Approximate values from a learned model for known or invented materials.

crystal & symmetry & theory & bandgap pressure coefficient α$_P$ [meV/GPa] \\
\hline
La$_6$Zr$_3$Sn$_8$Se$_{15}$S$_{10}$ & Cc & ML-r2SCAN & -86 \\
NaSrBeSi$_2$O$_6$F & P2$_1$2$_1$2$_1$ & ML-r2SCAN & 64 \\
NaCaBeSi$_2$S$_6$F & P2$_1$2$_1$2$_1$ & ML-r2SCAN & -16 \\
H15C15SNO & P21 & ML-r²SCAN+rVV10 & -97 \\